Calculated results with some random noise added

wurtzite AlN in P63mc, complex of Ge at an Al site and substitutional Li on the Al sublattice | approximate HSE06 | fixed-charge binding energy for Ge_Al(+1) + Li_Al(0) → Ge_Al–Li_Al(+1) 0.13 eV
tetragonal SrTiO3, empty Sr lattice site with a single O vacancy as its nearest neighbour | approximate HSE06 (remark: sensitive to the host's soft mode; the perfect host can distort, which the reference lacks; the host may rearrange around v_O–v_Sr(+2)) | E_C − ε(+2/0) 2.32 eV